Estimated by a model fitted to DFT

estimated r²SCAN+rVV10 run on P4/nmm SrHCl(001)/P6₃/mmc BN(0001) interface finished: work of interfacial separation = 0.2 J/m²
estimated r²SCAN+rVV10 run on Na(110) on TiAl-ended Ti3AlC(111) (antiperovskite structure) (remark: this method has passed no lab check, and failed one on pairs that react) finished: work of separation (WoS) = 1.2 J/m²
estimated r²SCAN+rVV10 run on Pnma Ir₂Si(010)/Pm3̄m LaZn(110) interface finished: work of interfacial separation = 3.6 J/m²
estimated r²SCAN+rVV10 run on Pmmn Cu3Ge(001) on R-3 MnTiO3(01-12) (remark: this method failed a lab check: work of separation) finished: work of interfacial separation = 1 J/m²